Estimates for ideal, clean interfaces

compound & method & remark & work of separation [J/m²] \\
\hline
Pmn2$_1$ AgCu$_2$PS$_4$(010) with a P6/mmm VB$_2$(10$\bar{1}$1) overlayer & ML-r2SCAN+rVV10 & this method failed a lab check: work of separation & 1.26 \\
I$\bar{4}$2d ZnGeP$_2$(101) with a Fm$\bar{3}$m Al(110) overlayer & ML-r2SCAN+rVV10 & this method failed a lab check: work of separation & 1.38 \\
P6$_3$/mcm Zr$_5$Si$_3$(10$\bar{1}$0) with a P2$_1$/m ZrTe$_3$(001) overlayer & ML-r2SCAN+rVV10 & - & 2.07 \\
I4/mcm CuAl$_2$(110) with a P6$_3$/mmc Nd(0001) overlayer & ML-r2SCAN+rVV10 & - & 2.59 \\
Fd$\bar{3}$m TiW(100) [bcc (100)] with a Pnma HfSi(210) overlayer & ML-r2SCAN+rVV10 & - & 3.28 \\
R$\bar{3}$m Sr$_2$NBr(0001) with a Pnma Ni$_3$B(001) overlayer & ML-r2SCAN+rVV10 & this method failed a lab check: work of separation & 0.69 \\
molybdenum disilicide-type MoSi$_2$(101) covered by Ir(001) & ML-r2SCAN+rVV10 & this method has passed no lab check, and failed one on pairs that react & 5.07 \\
Im$\bar{3}$m Nb(100) with an I4/mmm MoSi$_2$(001) overlayer & ML-r2SCAN+rVV10 & - & 5.3 \\